ML-r2SCAN gives orthorhombic Ag1 Ra1 S2 Se1 Y1 [Cmcm] a predicted hydrostatic deformation potential of the lowest direct gap (dE/d ln V) of -0.30 eV. ML-r²SCAN+U shifted to the HSE06 gap predicts that orthorhombic Ag1 Co1 O4 Pa1 [Imma] has a predicted absorption edge offset above Eg of 0.390 eV. ML-r2SCAN gives monoclinic Au2 Cu1 Pd2 Zn3 [C2/m] a stiffness coefficient c33 of 194 GPa. ML-r2SCAN gives triclinic Cu2 Ni11 Pt15 [P1̄] a density of 16.4 g cm⁻³. ML-r2SCAN gives monoclinic zinc diphosphate [C2/c] (evaluated at temperature T = 300 K) a 100 × κC/(κP + κC) of 18.3. ML-r²SCAN+rVV10 shifted to the HSE06 gap predicts that orthorhombic Ag2 K2 S4 Zr1 [C222] has a predicted absorption edge offset above Eg of 0.561 eV. ML-r2SCAN predicts that rhombohedral Ca1 Lu2 O11 Ru2 Se1 [R3̄m] has a largest sphere-integrated spin magnetic moment of 1.31 μB. ML-r2SCAN predicts that tetragonal B4 In1 Sc5 [I4/m] has a phonon contribution to the Helmholtz free energy (T = 50 K) of 60.7 meV atom⁻¹.